Estimates, from a fitted model

Columns: ML-estimated bulk modulus [GPa]; ML-estimated formation enthalpy [eV/atom]; ML-estimated atomic volume [Å^3]
Li2SiPO5, 90, -2.82, 10.0
GeSe<sub>0.8</sub>S<sub>0.2</sub>, 37, -0.29, 22
F, 4.0, -0.22, 15.2
Sn<sub>0.2</sub>In<sub>0.8</sub> [I4/mmm], 42, -0.04, 26
Y<sub>5</sub>As<sub>3</sub> [P6<sub>3</sub>/mcm], 79, -1.37, 24
Fe<sub>4</sub>Si<sub>2</sub>O<sub>7</sub>(OH)<sub>2</sub>, 100, -2.01, 10.5
SmCe<sub>3</sub>, 24, -0.07, 34
K<sub>0.35</sub>Sr<sub>0.65</sub>Ge<sub>0.75</sub>Ni<sub>0.25</sub>O<sub>3</sub>, 75, -2.24, 14.9
Cs3BiS3, 14, -1.12, 38
Ta<sub>0.82</sub>Al<sub>0.18</sub>B, 270, -0.71, 10.9
Be<sub>3</sub>Al<sub>2</sub>Si<sub>6</sub>Se<sub>18</sub>, 39, -0.73, 24
Fe<sub>0.94</sub>Mg<sub>1.06</sub>SeO<sub>4</sub>, 78, -1.82, 12.6
Sr<sub>4</sub>IrMo<sub>4</sub>Se<sub>6</sub>O<sub>30</sub>, 48, -1.81, 14.5
HfTaCoC<sub>3</sub>, 270, -0.55, 10.7
K<sub>3</sub>Ba<sub>3</sub>SbTe<sub>6</sub>, 20, -1.36, 40
Sn0.99Gd0.01O2, 210, -2.02, 11.9
InBSe<sub>3</sub>, 34, -0.44, 23
MnNiPtO<sub>4</sub>, 170, -1.30, 11.1
CaCe<sub>0.6</sub>Y<sub>0.24</sub>Sm<sub>0.06</sub>In<sub>0.1</sub>O<sub>2.8</sub>, 120, -3.49, 14.4
BaEuCoS<sub>4</sub>, 52, -1.68, 24
SrGe3Rh, 80, -0.59, 20
LiAuN<sub>2</sub>, 56, 0.12, 12.3
CoAs<sub>2</sub>F<sub>12</sub>, 20, -2.22, 13.2
Ce<sub>0.85</sub>Tb<sub>0.15</sub>Ni<sub>1.72</sub>As<sub>2</sub>, 100, -0.91, 17.2